Surrogate-model predictions

face-centered cubic Ac(111) on an orthorhombic PtSi(100) substrate was studied in ML-predicted r²SCAN+rVV10, where its work per unit area to separate the interface into two free surfaces equals 3.15 J m-2.
Cmc21 Mg2PN3(100) on Fm-3m LiH(100) was studied in ML-predicted r²SCAN+rVV10, where its work per unit area to separate the interface into two free surfaces equals 0.6 J m-2.
Within ML-predicted r²SCAN+rVV10, P42/mnm TiO2(101) on I-42d AgAlSe2(101) is found to have a work per unit area to separate the interface into two free surfaces of 0.81 J m-2.
monoclinic CuAl(11-2) on a hexagonal Re(10-11) substrate was studied in ML-predicted r²SCAN+rVV10, where its work per unit area to separate the interface into two free surfaces equals 4.5 J m-2.
Within ML-predicted r²SCAN+rVV10, Cmce Ga(111) on R-3c GaF3(10-14) (remark: this method failed a lab check: work of separation) is found to have a work per unit area to separate the interface into two free surfaces of 0.69 J m-2.
Within ML-predicted r²SCAN+rVV10, orthorhombic MoP2(010) on a rhombohedral Fe2O3(01-12) substrate (remark: this method failed a lab check: work of separation) is found to have a work per unit area to separate the interface into two free surfaces of 0.96 J m-2.
cubic MgSe2(100) on a tetragonal InGaSb2(100) [zincblende (110)] substrate was studied in ML-predicted r²SCAN+rVV10, where its work per unit area to separate the interface into two free surfaces equals 0.43 J m-2.
Within ML-predicted r²SCAN+rVV10, tetragonal CuAl2(101) on a tetragonal RbAlF4(100) substrate (remark: this method failed a lab check: work of separation) is found to have a work per unit area to separate the interface into two free surfaces of 0.49 J m-2.
Within ML-predicted r²SCAN+rVV10, orthorhombic Cu3Sn(021) on a hexagonal WC(10-10) substrate is found to have a work per unit area to separate the interface into two free surfaces of 2.51 J m-2.
rhombohedral Bi2Te2S(0001) on a cubic GaSb(111)A substrate was studied in ML-predicted r²SCAN+rVV10, where its work per unit area to separate the interface into two free surfaces equals 0.4 J m-2.
Within ML-predicted r²SCAN+rVV10, hexagonal C(0001) on a TaN(10-10) (P-6m2) substrate is found to have a work per unit area to separate the interface into two free surfaces of 0.53 J m-2.
Within ML-predicted r²SCAN+rVV10, tetragonal Zr5Te4(100) on a cubic V3Ge(110) substrate is found to have a work per unit area to separate the interface into two free surfaces of 2.27 J m-2.
Pm-3m MgPd(110) on F-43m CdTe(100) was studied in ML-predicted r²SCAN+rVV10 (remark: this method failed a lab check: work of separation), where its work per unit area to separate the interface into two free surfaces equals 1.07 J m-2.
hexagonal SrAg5(11-21) on a trirutile-type MgTa2O6(101) substrate was studied in ML-predicted r²SCAN+rVV10 (remark: this method failed a lab check: work of separation), where its work per unit area to separate the interface into two free surfaces equals 0.85 J m-2.
face-centered cubic Pb(111) on a cubic LaPb3(111) substrate was studied in ML-predicted r²SCAN+rVV10, where its work per unit area to separate the interface into two free surfaces equals 1.14 J m-2.
Within ML-predicted r²SCAN+rVV10, cubic TmAu(100) on a tetragonal Fe2B(101) substrate is found to have a work per unit area to separate the interface into two free surfaces of 3.38 J m-2.
hexagonal NbN(10-10) on a trigonal BaZnO2(01-12) substrate was studied in ML-predicted r²SCAN+rVV10 (remark: this method failed a lab check: work of separation), where its work per unit area to separate the interface into two free surfaces equals 1.45 J m-2.
tetragonal MoSi2(001) on a rhombohedral RbLaO2(0001) substrate was studied in ML-predicted r²SCAN+rVV10 (remark: this method failed a lab check: work of separation), where its work per unit area to separate the interface into two free surfaces equals 0.35 J m-2.
Within ML-predicted r²SCAN+rVV10, B2 SmRh(110) on a hexagonal MoSe2(0001) substrate (remark: this method failed a lab check: work of separation) is found to have a work per unit area to separate the interface into two free surfaces of 1.1 J m-2.
body-centered cubic Mo(110) on an orthorhombic Ni2Si(101) substrate was studied in ML-predicted r²SCAN+rVV10, where its work per unit area to separate the interface into two free surfaces equals 4.6 J m-2.
Within ML-predicted r²SCAN+rVV10, Fm-3m Ca(100) on Pna21 BiInO3(100) (remark: this method failed a lab check: work of separation) is found to have a work per unit area to separate the interface into two free surfaces of 2.48 J m-2.
I41md NbP(001) on R-3m SrNiF6(11-20) was studied in ML-predicted r²SCAN+rVV10 (remark: this method failed a lab check: work of separation), where its work per unit area to separate the interface into two free surfaces equals 5.28 J m-2.
4H SiC(0001)B on an InSe(0001) (P63/mmc) substrate was studied in ML-predicted r²SCAN+rVV10, where its work per unit area to separate the interface into two free surfaces equals 0.51 J m-2.
Fd-3m LuRh2(110) on Pbcn W2C(010) was studied in ML-predicted r²SCAN+rVV10, where its work per unit area to separate the interface into two free surfaces equals 4.7 J m-2.
Within ML-predicted r²SCAN+rVV10, monoclinic Ca3V2O8(100) on a tetragonal Bi2O2Te(112) substrate is found to have a work per unit area to separate the interface into two free surfaces of 1.17 J m-2.
Within ML-predicted r²SCAN+rVV10, CsCl-type TbMg(100) on an antifluorite K2S(111) substrate (remark: this method failed a lab check: work of separation) is found to have a work per unit area to separate the interface into two free surfaces of 0.55 J m-2.
Within ML-predicted r²SCAN+rVV10, P-Ti3AlC(100) on a cubic ScN(100) substrate (remark: this method failed a lab check: work of separation) is found to have a work per unit area to separate the interface into two free surfaces of 2.17 J m-2.
Within ML-predicted r²SCAN+rVV10, Sc(0001) on Sc2Si2O7(110) (thortveitite structure) (remark: this method failed a lab check: a work of adhesion's change between two substrates) is found to have a reversible work per unit area to separate the interface into two free surfaces of 1.59 J m-2.
tetragonal NbAs(001) on a cubic Mg2Sn(111) substrate was studied in ML-predicted r²SCAN+rVV10 (remark: this method failed a lab check: work of separation), where its work per unit area to separate the interface into two free surfaces equals 2.18 J m-2.
Within ML-predicted r²SCAN+rVV10, hexagonal TiSe(10-10) on a C54 RuAl2(101) substrate (remark: this method failed a lab check: work of separation) is found to have a work per unit area to separate the interface into two free surfaces of 1.75 J m-2.
Within ML-predicted r²SCAN+rVV10, P63/mmc AuSn(10-10) on Pna21 BiInO3(100) (remark: this method failed a lab check: work of separation) is found to have a work per unit area to separate the interface into two free surfaces of 0.96 J m-2.
face-centered cubic Al(111) on a cubic Laves phase MgCu2(100) substrate was studied in ML-predicted r²SCAN+rVV10, where its work per unit area to separate the interface into two free surfaces equals 2.61 J m-2.